compound & space group & case & method & result \\
\hline
Fe₂₁Co₃Ni₈ & Pmma & (1 0 0)-oriented surface & ML-RPBE & adsorption energy of H by RPBE -0.56 eV \\
Ba3Ag4In7 & Cmmm & (111) surface & an ML model of the study of adsorption in HSE06+D4 (starting from r2SCAN+rVV10's structures) & adsorption energy of S by HSE06+D4 -1.76 eV \\
Nb₂C & R-3m & (0001)-oriented surface & ML-RPBE & adsorption energy of O by RPBE -2.39 eV \\
Li2Nb3B5 & C2/m & (010) surface & ML-RPBE & adsorption energy of CH3 by RPBE 0.07 eV \\
Mg₃Ga₅ & Cmcm & (0 0 1)-oriented surface & an ML model of the study of adsorption in HSE06+D4 (starting from r2SCAN+rVV10's structures) & adsorption energy of O by HSE06+D4 -0.84 eV \\
Mg₂Li₅ZnB₂ & Pm-3m & (1 1 1)-oriented surface & ML-RPBE & adsorption energy of O by RPBE -2.04 eV \\
ScNiIn₂ & Cmcm & (0 1 0)-oriented surface & ML-r2SCAN meta-GGA & adsorption energy of F by r2SCAN -2.30 eV \\
Ni₂CrCu & Fm-3m & (1 1 0)-oriented surface & ML-RPBE & adsorption energy of H by RPBE -0.57 eV \\
La₂Tm₃Ru₂ & P-1 & (1 1 0)-oriented surface & ML-RPBE & adsorption energy of H by RPBE -0.75 eV \\
RhGeSi & Pmn21 & (110) surface & an ML model of the study of adsorption in HSE06+D4 (starting from r2SCAN's structures) & adsorption energy of H2O by HSE06+D4 -0.67 eV \\
SrNa2O4 & Cmmm & (131) surface & ML-r2SCAN meta-GGA & adsorption energy of H by r2SCAN -0.66 eV \\
ordered Sc₃AsTe₁.₅Se₀.₅ & C2/m & (1 1 -2)-oriented surface & an ML model of the study of adsorption in HSE06 (starting from r2SCAN's structures) & adsorption energy of CO by HSE06 -0.86 eV \\